# Estimates from a network trained on simulations for materials that may not exist (not simulated directly)

(0001) Hf2ZrInSrN5 surface [R3m, rhombohedral] / ML-r2SCAN meta-GGA / surface energy: 0.49 J/m2
Mo2Ga3 [P4/mbm], (221) surface / ML-r2SCAN+rVV10 / surface energy: 1.66 J/m2
OsC2 [Pnnm], (110) surface / ML-r2SCAN meta-GGA / surface energy: 2.62 J/m2
(301) Rh2Co3O5Cl2 surface [I4/mmm, tetragonal] / ML-r2SCAN meta-GGA / surface energy: 0.94 J/m2